# Properties predicted by machine learning

Ru4NiGa3 (Pmm2) by ML-DFT-r2SCAN => plasma frequency ω$_{p}$ 3.8 eV
In$_{2}$Mg$_{6}$Ni (P$\bar{6}$2m) by ML-DFT-r2SCAN => plasma frequency ω$_{p}$ 5.4 eV
AgErSi$_{3}$Sr (Fmmm) by ML-DFT-r2SCAN => plasma frequency ω$_{p}$ 3.2 eV
Au$_{7}$Ba$_{2}$Mg$_{12}$ (P$\bar{6}$) by ML-DFT-r2SCAN => plasma frequency ω$_{p}$ 3.9 eV
ScCoGe2 (Amm2) by ML-DFT-r2SCAN => plasma frequency ω$_{p}$ 3.6 eV
Au$_{3}$Ca$_{2}$Ga (Pmm2) by ML-DFT-r2SCAN => plasma frequency ω$_{p}$ 5.3 eV
MgOZnZr$_{2}$ (P4/mmm) by ML-DFT-r2SCAN => plasma frequency ω$_{p}$ 4.0 eV
HfGe4Zn (F-43m) by ML-DFT-r2SCAN => plasma frequency ω$_{p}$ 3.9 eV
Ga$_{3}$Hf$_{2}$Os$_{2}$Sc$_{3}$Zr$_{2}$ (Cm) by ML-DFT-r2SCAN => plasma frequency ω$_{p}$ 2.3 eV
Ge$_{2}$SiSr$_{5}$ (I4/mcm) by ML-DFT-r2SCAN => plasma frequency ω$_{p}$ 0.8 eV
C$_{2}$PPtTi$_{4}$ (P$\bar{6}$m2) by ML-DFT-r2SCAN => plasma frequency ω$_{p}$ 3.2 eV
As$_{2}$Cr$_{2}$Sr (P$\bar{3}$m1) by ML-DFT-r2SCAN => plasma frequency ω$_{p}$ 2.6 eV
SrRe2Ag2IrBr18 (R-3m) by ML-r2SCAN+rVV10 => plasma frequency ω$_{p}$ 0.8 eV
Co$_{3}$GaLa$_{3}$S$_{10}$ (Pc) by ML-DFT-r2SCAN => plasma frequency ω$_{p}$ 0.7 eV
VRu2Pt (P4/mmm) by ML-DFT-r2SCAN => plasma frequency ω$_{p}$ 6.0 eV
MgCrZr2N4 (P21/c) by ML-DFT-r2SCAN => plasma frequency ω$_{p}$ 2.3 eV
Hf$_{4}$Sb$_{5}$Ti$_{6}$Zn$_{5}$ (P4mm) by ML-DFT-r2SCAN => plasma frequency ω$_{p}$ 2.5 eV
BaCoGe (Cmme) by ML-r2SCAN+rVV10 => plasma frequency ω$_{p}$ 1.9 eV
Ba2Pt6InAl (C2/m) by ML-DFT-r2SCAN => plasma frequency ω$_{p}$ 2.8 eV
Pt$_{2}$Y$_{2}$Zr (P4/mbm) by ML-DFT-r2SCAN => plasma frequency ω$_{p}$ 2.9 eV
RaSbTe2 (Fmmm) by ML-r2SCAN+rVV10 => plasma frequency ω$_{p}$ 3.9 eV
Mn$_{6}$Pd$_{6}$Ti (P6/mmm) by ML-DFT-r2SCAN => plasma frequency ω$_{p}$ 2.5 eV
Au$_{15}$Bi$_{5}$Sb$_{14}$ (I4/mmm) by ML-r2SCAN+rVV10 => plasma frequency ω$_{p}$ 5.4 eV
Sc4MgPdZn2 (R-3m) by ML-DFT-r2SCAN => plasma frequency ω$_{p}$ 3.5 eV